| compound | symmetry | method | remark | μ0M [T] |
|---|---|---|---|---|
| Fe₃Al₃Pt₂ | No. 160 | ML-r2SCAN+rVV10 | - | 0.750 |
| IrMnMoO₄F | No. 9 | ML-r²SCAN | - | 0.003 |
| Mo₂Co₃Zr | No. 194 | ML-r²SCAN | - | 0.470 |
| LaNdCo₂ | No. 160 | ML-r²SCAN | 4f moments left out | 0.003 |
| Ti₆Ni₆WO₁₉ | No. 6 | ML-r2SCAN+U | - | 0.030 |
| Ti₄NiPtN₂ | No. 187 | ML-r²SCAN | - | 0.040 |
| Na₂LaCrF₈ | No. 2 | ML-r2SCAN+U | - | 0.223 |
| Ca8La3Cu3Pb2O17 | Cmmm | ML-r²SCAN | - | 0.005 |
| Ga7Ir5Pt2 | R-3m | ML-r²SCAN | - | 0.035 |
| Al7VFe8O28 | C2 | ML-r2SCAN+U | - | 0.103 |
| Ni₄TiSr₃ | No. 42 | ML-r²SCAN | - | 0.017 |
| Fe₄AsS₅ | No. 156 | ML-r2SCAN+rVV10 | - | 0.005 |